Q: What does ML-r2SCAN meta-GGA give for BiInTi2Y6 intermetallic (P21/m)?
A: The plasma frequency ωp is 1.19 eV.

Task: estimate the ML-r2SCAN meta-GGA result for Zr2Fe3Sn2Mo10 intermetallic (C2/m).
Answer: plasma frequency ωp 2.33 eV

Task: estimate the ML-r2SCAN meta-GGA result for Li2TiMnCo2Ge2 (I-42d).
Answer: plasma frequency ωp 2.68 eV

Q: What does ML-r2SCAN meta-GGA give for Mg2Pt (I4/mcm)?
A: The plasma frequency ωp is 5.39 eV.

Q: What does ML-r2SCAN meta-GGA give for Mn2Nb2Cr8C3O3 (F222)?
A: The plasma frequency ωp is 1.60 eV.

Q: What does ML-r2SCAN meta-GGA give for the zirconium palladium germanide ZrPd2Ge2 (Cmc21)?
A: The plasma frequency ωp is 3.20 eV.

Q: What does ML-r2SCAN+rVV10 give for ordered BaGe1.5Si0.5 (P-3m1)?
A: The plasma frequency ωp is 3.08 eV.

Task: estimate the ML-r2SCAN+rVV10 result for LaSrPdZn intermetallic (R3m).
Answer: plasma frequency ωp 3.31 eV

Task: estimate the ML-r2SCAN meta-GGA result for ZrNpTeIBr (P-62m).
Answer: intraband plasma energy at the r2SCAN level 1.22 eV

Q: What does ML-r2SCAN meta-GGA give for the ruthenium aluminum phosphide Ru6AlP4 (P-6m2)?
A: The plasma frequency ωp is 2.89 eV.

Task: estimate the ML-r2SCAN meta-GGA result for the titanium manganese zinc carbide Ti3MnZn2C (Fd-3m).
Answer: plasma frequency ωp 1.67 eV

Q: What does ML-r2SCAN meta-GGA give for Ge4InGa15 (P4/mmm)?
A: The plasma frequency ωp is 9.19 eV.

Task: estimate the ML-r2SCAN meta-GGA result for Th4Zn4GaAg intermetallic (P4mm).
Answer: plasma frequency ωp 2.96 eV

Q: What does ML-r2SCAN meta-GGA give for the neodymium indium telluride Nd5In6Te2 (Pmn21)?
A: The intraband plasma energy at the r2SCAN level is 2.14 eV.

Q: What does ML-r2SCAN meta-GGA give for Mn2Fe3Ni3 intermetallic (P-4m2)?
A: The plasma frequency ωp is 5.26 eV.

Task: estimate the ML-r2SCAN meta-GGA result for Zr3Mn8Zn intermetallic (P3m1).
Answer: plasma frequency ωp 1.21 eV